# ML estimates (not simulated directly)

Compound  Space group  Case  Method  Result
Sc3Hf5Au8  R-3m  (01-12) surface  ML-RPBE  adsorption energy of H by RPBE -0.65 eV
LuGdO₂(101̄4) surface  R3̄m, #166  -  an ML model of the study of adsorption in HSE06 (starting from r2SCAN's structures)  adsorption energy of OH by HSE06 -2.32 eV
Li2Cd3O4  C2/m  (20-1) surface  an ML model of the study of adsorption in HSE06 (starting from r2SCAN's structures)  adsorption energy of H by HSE06 -0.32 eV
Au2ZnSiTe4  I-4  (100) surface  an ML model of the study of adsorption in HSE06+D4 (starting from r2SCAN+rVV10's structures)  adsorption energy of O by HSE06+D4 -0.25 eV
YNb₂SiC(112) surface  Cmcm, #63  -  ML-BEEF-vdW, on RPBE's structures  adsorption energy of N by BEEF-vdW -2.24 eV
MnCo₅N₂(010) surface  P1, #1  -  ML-RPBE  adsorption energy of CH3 by RPBE 0.62 eV
CaSn₃P(112) surface  I4mm, #107  -  an ML model of the study of adsorption in HSE06+D4 (starting from r2SCAN+rVV10's structures)  adsorption energy of CO by HSE06+D4 -0.54 eV
Na5YPb3  P63/mcm  (10-10) surface  ML-RPBE  adsorption energy of N by RPBE 0.36 eV